These calculated values have been blurred a little, so none is exact

baddeleyite-type HfO2, Ta on Hf's site next to Zr on Hf's site
functional: approximate HSE06
binding energy for all-neutral constituents: 0.43 eV

monoclinic ZrO2, Ge at a Zr site paired with Sr in place of one Zr atom
functional: approximate HSE06
binding energy (attraction positive) for Ge_Zr(-2) + Sr_Zr(-2) → Ge_Zr–Sr_Zr(-4): -0.43 eV